glassy H46Cr32Si22 (ρ = 1.573 g/cm³) by ML-r²SCAN+rVV10 (remark: a learned potential made the glass) -> modulus of elasticity in tension 68 GPa
amorphous Zr88Ge12 oxide by ML-r²SCAN with HSE06's shift (remark: a learned potential made the glass; this method failed a lab check) -> estimated Tauc optical gap 5.10 eV
lanthanum platinum iridium phosphide (LaPt2IrP) (P4/nmm) by ML-DFT-r2SCAN -> formation energy -1.06 eV per atom
aluminum nickel selenide (Al2Ni2Se5) (P4_2/mmc), (101) face, from the bulk band edges by ML-DFT-HSE06 -> E_vac − E_VBM 6.02 eV